Estimated by a model fitted to DFT

formula	symmetry	system	functional	remark	result
monoclinic HfO$_2$	P2$_1$/c, no. 14	complex of a scandium-on-hafnium substitution and an iron-on-hafnium substitution	surrogate HSE06	shallow levels aren't counted	(0/−1) defect level above the top of the valence band 0.98 eV
quartz (SiO$_2$)	P3$_2$21, no. 154	complex of a silicon-site vacancy and an aluminum-on-silicon substitution	surrogate HSE06	shallow levels aren't counted	(+1/0) defect level above the top of the valence band 0.8 eV